Machine-learning estimates for possibly hypothetical materials

tetragonal In3Sn2 [P4/mbm]; ML-DFT-r2SCAN; interband part of Im ε(ω) at a photon energy of 1.5 eV 39
Sc4TiGa3 [P4/mmm]; ML-DFT-r2SCAN; interband part of Im ε(ω) at a photon energy of 1.5 eV 28
tetragonal Pb5InTe4 [I4/m]; ML-r2SCAN+rVV10; interband part of Im ε(ω) at a photon energy of 1.5 eV 31
cubic U3Ga4 [I-43d]; ML-r2SCAN+rVV10; interband part of Im ε(ω) at a photon energy of 1.5 eV 33